Output of a DFT surrogate for materials that may not exist (not calculations)

At the ML-r²SCAN+rVV10 with HSE06 band edges level, the TiSi(210) [Pnma]/CdS(110) [F4̄3m] interface (remark: this method failed a lab check) shows an electron barrier of 0.1 eV. At the ML-r²SCAN+rVV10 with HSE06 band edges level, the Ru(0001) [P6₃/mmc]/BaMg₂P₂(101̄1) [P3̄m1] interface, lattice match 4 (remark: this method failed a lab check) shows an electron barrier of 0.0 eV.